Approximate values from a learned model for materials that may not exist

When Cu2InGaTe4 (I-4) is calculated with ML-r2SCAN+rVV10 and r2SCAN, the largest longitudinal g is 7 mV m/N.
We ran ML-r2SCAN+rVV10 and r2SCAN on RbCdGaBAs₃ (P6₅, hexagonal) and found that its largest longitudinal g is 18 mV m/N.
When K4CdV5O15Cl (P4) is calculated with ML-r2SCAN, the largest longitudinal g is 279 mV m/N.
We ran ML-r2SCAN on Mg2ZnP2 (P3m1) and found that its largest longitudinal g is 90 mV m/N.
We ran ML-r2SCAN+rVV10 and r2SCAN on Cd₄Ga₄Cu₂SeS₉ (Cm, monoclinic) and found that its largest longitudinal g is 48 mV m/N.
We ran ML-r2SCAN on Cu₃TaSe₂S₂ (Cmm2, orthorhombic) and found that its largest longitudinal g is 58 mV m/N.
When Mg₆Nb₂O₁₁ (P1, triclinic) is calculated with ML-r2SCAN, the largest longitudinal g is 34 mV m/N.
When SrCa₃Sn₄O₁₂ (Pm, monoclinic) is calculated with ML-r2SCAN, the largest longitudinal g is 9 mV m/N.
We ran ML-r2SCAN on Be2GeSiAs4 (I-4) and found that its largest longitudinal g is 12 mV m/N.
We ran ML-r2SCAN on Ca₂Mg₃CdO₆ (Cmc2₁, orthorhombic) and found that its largest longitudinal g is 87 mV m/N.
When MgZnSi (F4̄3m, cubic) is calculated with ML-r2SCAN, the largest longitudinal g is 27 mV m/N.
We ran ML-r2SCAN on HfReO4 (P1) and found that its largest longitudinal g is 19 mV m/N.
We ran ML-r2SCAN+rVV10 and r2SCAN on Cd₂ZnSe₃ (Imm2, orthorhombic) and found that its largest longitudinal g is 43 mV m/N.
When MgBeSi₂As₄ (I4̄, tetragonal) is calculated with ML-r2SCAN, the largest longitudinal g is 6 mV m/N.
When AgCuWS4 (I222) is calculated with ML-r2SCAN, the largest longitudinal g is 29 mV m/N.
When Y₃GaTe₆ (Cmc2₁, orthorhombic) is calculated with ML-r2SCAN, the largest longitudinal g is 21 mV m/N.
We ran ML-r2SCAN+rVV10 and r2SCAN on Cu₂BeGeS₄ (I4̄2m, tetragonal) and found that its largest longitudinal g is 7 mV m/N.
We ran ML-r2SCAN on Rb₂LiVO₄ (Cmc2₁, orthorhombic) and found that its largest longitudinal g is 65 mV m/N.
When LaAgMgP₂ (P3m1, trigonal) is calculated with ML-r2SCAN, the largest longitudinal g is 41 mV m/N.
When NbV5Ni3O17 (P1) is calculated with ML-r2SCAN+U and HSE06, the largest longitudinal g is 31 mV m/N.
When Zn₄B₆O₁₂Te (I4̄3m, cubic) is calculated with ML-r2SCAN, the largest longitudinal g is 4 mV m/N.
When CdTeO3 (P41) is calculated with ML-r2SCAN, the largest longitudinal g is 58 mV m/N.
We ran ML-r2SCAN+rVV10 and r2SCAN on BaAs₈Se₁₂S₂F₆ (R3m, rhombohedral) and found that its largest longitudinal g is 183 mV m/N.
When Ga2CuSiB2O9 (Cm) is calculated with ML-PBEsol+U, the largest longitudinal g is 31 mV m/N.
When Li2CuSb (F-43m) is calculated with ML-r2SCAN, the largest longitudinal g is 29 mV m/N.
We ran ML-r2SCAN+U and HSE06 on BaCoF₅ (P2₁2₁2₁, orthorhombic) and found that its largest longitudinal g is 15 mV m/N.
We ran ML-r2SCAN+U on BP2O7 (P21) and found that its largest longitudinal g is 84 mV m/N.
When LaBe₂NbN₄ (Pmn2₁, orthorhombic) is calculated with ML-r2SCAN, the largest longitudinal g is 44 mV m/N.
When KNa₃(SeO₃)₂ (P1, triclinic) is calculated with ML-r2SCAN, the largest longitudinal g is 191 mV m/N.
We ran ML-r2SCAN on CaZnS₂ (Pna2₁, orthorhombic) and found that its largest longitudinal g is 237 mV m/N.
When MgInAlS4 (I-4) is calculated with ML-r2SCAN, the largest longitudinal g is 83 mV m/N.
We ran ML-r2SCAN and HSE06 on LaY₃O₆ (C2, monoclinic) and found that its largest longitudinal g is 9 mV m/N.